Output of a DFT surrogate for real and hypothetical materials (not first-principles results).

We ran ML-r²SCAN+U on tetragonal K₃MnF₇ [P4/mbm] and found that its rigidity modulus is 16.1 GPa.